Machine-learning estimates, not calculations

Calculations on a complex of the Sr-on-In substitution and Ag at a site normally held by Zn at nearest-neighbour separation in InGaZnO4 (space group P2/m) (an ordered alloy) with ML-estimated HSE06 (remark: shallow levels aren't counted) yield a E(0/-1) − E_VBM of 0.62 eV.
With ML-HSE06, we obtain for a defect pair of N at a substitutional site and vanadium in an interstitial position in diamond (C) (remark: shallow levels aren't counted) a (+/2+) CTL above the VBM of 0.98 eV.